Estimated by a model fitted to DFT

ML-r2SCAN+rVV10 predicts that I-42d CuInTe2(001) on Pna21 ZnCl2(010) has an ideal work of separation of 0.8 J/m².
ML-r2SCAN+rVV10 predicts that the Co2MnGa(110)/Sn(110) interface has an ideal work of separation of 2.3 J/m².
ML-r2SCAN+rVV10 predicts that I4/mcm CuAl2(101) on R-3m HgIn(10-14) has an ideal work of separation of 1.6 J/m².
ML-r2SCAN+rVV10 predicts that the Ba2TiSi2O8(100)/tetragonal GeO2(100) interface has an ideal work of separation of 0.9 J/m².
ML-r2SCAN+rVV10 gives the PtSb(10-10)/HfC(100) interface an ideal work of separation of 1.1 J/m².
ML-r2SCAN+rVV10 predicts that the Cr(110)/Au(100) interface has an ideal work of separation of 3.9 J/m².
ML-r2SCAN+rVV10 predicts that Pnma PtSi(100) on P4/mmm TiAl(001) has an ideal work of separation of 4.4 J/m².
ML-r2SCAN+rVV10 gives La(111) on a Si-ended W5Si3-structured W5Si3(110) substrate (remark: this method has passed no lab check, and failed one on pairs that react) an ideal work of separation of 2.7 J/m².
ML-r2SCAN+rVV10 gives the TiC(100)/PrB6(111) interface an ideal work of separation of 1.8 J/m².
ML-r2SCAN+rVV10 predicts that the trigonal GeO2(10-11)/AlF3(11-20) interface has an ideal work of separation of 1 J/m².
ML-r2SCAN+rVV10 predicts that the PdCu3(110)/RbDyO2(10-14) interface (remark: this method failed a lab check: work of separation) has an ideal work of separation of 1.3 J/m².
ML-r2SCAN+rVV10 gives the Be(10-11)/Co2FeAl(110) interface an ideal work of separation of 4.3 J/m².
ML-r2SCAN+rVV10 gives Cd(0001) on a rock salt-structured NbC(001) substrate (remark: this method has passed no lab check, and failed one on pairs that react) an ideal work of separation of 1.1 J/m².
ML-r2SCAN+rVV10 gives the TiAl(001)/FeP2(101) interface (remark: this method failed a lab check: work of separation) an ideal work of separation of 5.4 J/m².
ML-r2SCAN+rVV10 predicts that the ScSb(100)/Si3Ge(110) [diamond structure (100)] interface (remark: this method failed a lab check: work of separation) has an ideal work of separation of 1.1 J/m².
ML-r2SCAN+rVV10 gives the Fe(111)/Tl2PtCl6(111) interface (remark: this method failed a lab check: work of separation) an ideal work of separation of 1.7 J/m².